{"formula": "Ir14WSb", "sg": "Cmmm", "xc": "ML-r2SCAN meta-GGA", "reflectivity for light of wavelength 650 nm [%]": 68.6}
{"formula": "GdCu2Si2", "sg": "I4/mmm", "xc": "ML-r2SCAN meta-GGA", "reflectivity for light of wavelength 650 nm [%]": 49.9}
{"formula": "ZnAg2Ba3", "sg": "P4/mmm, #123", "xc": "ML-r2SCAN meta-GGA", "reflectivity for light of wavelength 650 nm [%]": 33.7}
{"formula": "CaZn2La", "sg": "P4mm, #99", "xc": "ML-r2SCAN meta-GGA", "reflectivity for light of wavelength 650 nm [%]": 63.7}
{"formula": "antiperovskite InCe3N", "xc": "ML-r2SCAN meta-GGA", "reflectivity for light of wavelength 650 nm [%]": 56.4}
{"formula": "Sn4GaPd3Hf2", "sg": "P-4m2, #115", "xc": "ML-r2SCAN meta-GGA", "reflectivity for light of wavelength 650 nm [%]": 57.3}
{"formula": "Zr3Ni3Pt8", "sg": "C2/m", "xc": "ML-r2SCAN meta-GGA", "reflectivity for light of wavelength 650 nm [%]": 58.1}
{"formula": "Cu2Hf2Y", "sg": "I4/mmm, #139", "xc": "ML-r2SCAN meta-GGA", "reflectivity for light of wavelength 650 nm [%]": 52.5}
{"formula": "PtGa6La2", "sg": "P-3m1, #164", "xc": "ML-r2SCAN meta-GGA", "reflectivity for light of wavelength 650 nm [%]": 61.9}
{"formula": "Sn3Pt2PdAc2Bi", "sg": "Amm2, #38", "xc": "ML-r2SCAN meta-GGA", "reflectivity for light of wavelength 650 nm [%]": 56.1}
{"formula": "Si4Ni6Ge8Os3", "sg": "P-31m, #162", "xc": "ML-r2SCAN meta-GGA", "reflectivity for light of wavelength 650 nm [%]": 49.5}
{"formula": "Al4Zn2Ir", "sg": "Cmcm, #63", "xc": "ML-r2SCAN meta-GGA", "reflectivity for light of wavelength 650 nm [%]": 57.5}
{"formula": "AuRhTa6", "sg": "Pm-3, #200", "xc": "ML-r2SCAN meta-GGA", "reflectivity for light of wavelength 650 nm [%]": 64.8}
{"formula": "In3Pr2As3C2", "sg": "Pm-3m, #221", "xc": "ML-r2SCAN meta-GGA", "reflectivity for light of wavelength 650 nm [%]": 48.1}
{"formula": "Nb4ZrTi", "sg": "F-43m, #216", "xc": "ML-r2SCAN meta-GGA", "reflectivity for light of wavelength 650 nm [%]": 60.5}
{"formula": "Sn2Ag3Cu6Tl", "sg": "Fd-3m, #227", "xc": "ML-r2SCAN meta-GGA", "reflectivity for light of wavelength 650 nm [%]": 72.1}
{"formula": "In3PdHf4", "sg": "P63/mmc, #194", "xc": "ML-r2SCAN meta-GGA", "reflectivity for light of wavelength 650 nm [%]": 52.0}
{"formula": "Pd5Ag2Co3V12Al18", "sg": "R3m, #160", "xc": "ML-r2SCAN meta-GGA", "reflectivity for light of wavelength 650 nm [%]": 54.6}
{"formula": "CuLa2Sb", "sg": "Imm2, #44", "xc": "ML-r2SCAN meta-GGA", "reflectivity for light of wavelength 650 nm [%]": 45.4}
{"formula": "Ti6NiPt2", "sg": "C2/m", "xc": "ML-r²SCAN+rVV10", "reflectivity for light of wavelength 650 nm [%]": 60.5}
{"formula": "PtCsAs", "sg": "P-1, #2", "xc": "ML-r2SCAN meta-GGA", "reflectivity for light of wavelength 650 nm [%]": 31.8}
{"formula": "CoAl2TiY4", "sg": "R32, #155", "xc": "ML-r2SCAN meta-GGA", "reflectivity for light of wavelength 650 nm [%]": 52.0}
{"formula": "Al4AuAg3Ca2", "sg": "P-4m2, #115", "xc": "ML-r2SCAN meta-GGA", "reflectivity for light of wavelength 650 nm [%]": 73.2}
{"formula": "TiRhP", "sg": "P-62m", "xc": "ML-r2SCAN meta-GGA", "reflectivity for light of wavelength 650 nm [%]": 53.1}